These calculated values have been blurred a little, so none is exact

Crystal	Case	Method	Remark	Result
C-type Y2O3	nearest-neighbor pair of a hafnium atom occupying an yttrium site and a calcium atom occupying an yttrium site	approximate HSE06	-	complex binding energy with E_F at the conduction band's bottom 0.2 eV
cubic diamond (C)	Si on the C sublattice immediately neighbouring one B atom in place of a host C atom	approximate HSE06	-	binding energy for B_C(-1) + Si_C(0) + 2 h⁺ → B_C–Si_C(+1) 0.41 eV
In0.5Ga0.5As, with In and Ga in alternate (001) planes (the real alloy is mostly random)	Be on Ga's site next to Te on As's site	approximate HSE06	-	binding energy for all-neutral constituents 1 eV
α-quartz SiO2	C at a site normally held by O and one Na atom in an interstitial position on neighbouring sites	approximate HSE06	C_O–Na_i(+3) may not be converged; the host may rearrange around C_O–Na_i(+3)	pair binding energy at total charge +3 -1.38 eV